{"formula": "CdIn₂GeP₄", "sg": "I-42m, No. 121", "case": "vacant phosphorus site (Va_P)", "xc": "ML-HSE06", "remark": "further charges may be stable", "(0/+1) defect level above the top of the valence band [eV]": 0.83}
{"formula": "Sr₂Ti₃O₈", "sg": "C2/m, No. 12", "xc": "ML-HSE06", "electronic dielectric constant": 4.06}
{"formula": "Ca₂Pb₃S₈", "sg": "R3m, No. 160", "xc": "ML-r2SCAN+rVV10", "E_form [eV per atom]": -0.86}
{"formula": "Sr₄Cu₃Al", "sg": "Pmm2, No. 25", "xc": "ML-r²SCAN", "shear modulus of elasticity [GPa]": 12.8}
{"formula": "SrTiO3/K0.5Ag0.5NbO3 on PrScO3(001)", "xc": "an ML model of a dielectric-dependent hybrid + spin-orbit coupling", "remark": "this method failed a lab check", "valence band offset (first layer relative to the second layer) [eV]": -0.06}
{"formula": "ZnSiAsP", "sg": "I212121", "case": "Zn and Si on each other's sites, charge: 0", "xc": "ML-r²SCAN", "swap energy ΔE_swap for two nearby atoms [eV]": 1.08}
{"formula": "YSc₃Se₆", "sg": "P2₁/m, No. 11", "case": "interstitial lithium (Liᵢ), optimal growth conditions for forming the defect", "xc": "ML-r2SCAN with HSE06 band edges", "remark": "further charges may be stable", "defect formation energy E^f for a mid-gap Fermi level [eV]": -0.47}
{"formula": "GaSb/CdSe on GaSb(001)", "xc": "ML-HSE06 + spin-orbit coupling", "remark": "this method failed a lab check", "valence band offset (first layer relative to the second layer) [eV]": 1.42}
{"formula": "Fm-3m Ag(111) on P63/mmc LiTaO2(0001)", "xc": "ML-r2SCAN+rVV10 with HSE06 band edges", "remark": "this method failed a lab check", "electron Schottky barrier [eV]": 2.58}
{"formula": "LiSn₂Te₄", "sg": "R-3m, No. 166", "xc": "ML-r²SCAN", "E_form [eV per atom]": -0.42}
{"formula": "C2/c SrGeO3(10-1) on Pna21 BiInO3(110)", "xc": "ML-r2SCAN+rVV10", "remark": "this method failed a lab check", "separation work [J/m^2]": 1.02}
{"formula": "Ba₃Al₅", "sg": "P6₃/mmc, No. 194", "xc": "ML-r²SCAN", "plasma frequency [eV]": 2.52}
{"formula": "Ge19S22", "sg": "Amm2", "xc": "ML-DD-r2SCANH with spin-orbit coupling", "estimated E_gap [eV]": 1.52}
{"formula": "interface of InSb with In₀.₆₂₅Al₀.₃₇₅As₀.₈₁₂₅Sb₀.₁₈₇₅, coherently strained to (001)-oriented InP", "xc": "ML-HSE06 + spin-orbit coupling", "remark": "this method failed a lab check", "conduction band offset (second layer relative to the first layer) [eV]": -0.04}
{"formula": "amorphous SiO₂/HfO₂ stack with an oxide layer whose cations are 75% lanthanum and 25% niobium", "xc": "ML-r²SCAN", "remark": "a learned potential made the glass; this method failed a lab check; the HfO2 is largely crystalline", "Vt shift [V]": -0.504}
{"formula": "NiAs(10-11) [P6₃/mmc] on a SrO(100) [Fm-3m] substrate", "xc": "ML-r2SCAN+rVV10 with HSE06 band edges", "remark": "this method failed a lab check", "electron Schottky barrier [eV]": 2.11}
{"formula": "barium bismuthate", "sg": "Pm, No. 6", "case": "(102)-oriented surface", "xc": "ML-PBEsol", "surface energy γ [J/m^2]": 0.63}
{"formula": "Co₃TiB₄", "sg": "P-1, No. 2", "xc": "ML-r²SCAN", "shear modulus of elasticity [GPa]": 166}
{"formula": "amorphous SiO₂/HfO₂ stack with an oxide layer whose cations are 75% gallium and 25% gadolinium", "xc": "ML-r²SCAN", "remark": "a learned potential made the glass; this method failed a lab check; the HfO2 is largely crystalline", "Vt shift [V]": -0.056}
{"formula": "lanthanum indate", "sg": "Pnma, No. 62", "case": "gold substitutional on indium (Au_In), optimal growth conditions for forming the defect", "xc": "ML-r2SCAN with HSE06 band edges", "remark": "further charges may be stable", "defect formation energy E^f for a mid-gap Fermi level [eV]": 1.70}
{"formula": "CuZn(110)/TiAl-terminated antiperovskite-type Ti₃AlC(001)", "xc": "ML-r2SCAN+rVV10", "remark": "this method failed a lab check", "ideal work of separation (W_sep) [J/m^2]": 2.79}
{"formula": "a-Hf₁₅Ni₇₃P₁₂", "xc": "ML-r²SCAN", "remark": "a learned potential made the glass", "density (d) [g/cc]": 10.11}
{"formula": "Sr2Au3Cd4Ge", "sg": "P-4m2", "xc": "ML-r²SCAN", "estimated E_gap [eV]": 0.00}
{"formula": "spinel cadmium indium sulfide", "case": "gallium substitutional on sulfur (Ga_S), optimal growth conditions for forming the defect", "xc": "ML-r2SCAN+rVV10 with HSE06 band edges", "remark": "further charges may be stable", "defect formation energy E^f for a mid-gap Fermi level [eV]": 1.77}
{"formula": "PrBr₃(10-10) [P6₃/m] covered by BaZnF₄(010) [Cmc2₁]", "xc": "ML-r2SCAN+rVV10", "remark": "this method failed a lab check", "separation work [J/m^2]": 0.29}
{"formula": "YMg", "sg": "Pm-3m, No. 221", "case": "(111)-oriented surface", "xc": "ML-r²SCAN", "work function Φ [eV]": 3.10}
{"formula": "ytterbium diboride", "sg": "P4₂/mnm, No. 136", "xc": "ML-HSE06", "E_form [eV per atom]": -0.41}
{"formula": "KNa₂ScCl₆", "sg": "R3, No. 146", "xc": "ML-HSE06", "estimated E_gap [eV]": 5.85}
{"formula": "HfO₂ with an AlAg metal gate", "xc": "ML-r²SCAN", "remark": "a learned potential made the glass", "unrelaxed work of adhesion [J/m^2]": 1.68}
{"formula": "non-crystalline Ta₀.₆₇La₀.₁₉Zr₀.₁₄O₂.₂₄", "xc": "ML-r2SCAN+rVV10", "remark": "a learned potential made the glass", "formation energy per atom (E_form) [eV per atom]": -3.28}
{"formula": "Gd₄Lu₃Mg₄Mo₃O₁₉", "sg": "Pnma, No. 62", "xc": "ML-r2SCAN+U", "estimated E_gap [eV]": 2.73}
{"formula": "HfO₂ with a Ca₃Hf metal gate", "xc": "ML-r²SCAN", "remark": "a learned potential made the glass; this method failed a lab check", "Φm,eff [eV]": 3.25}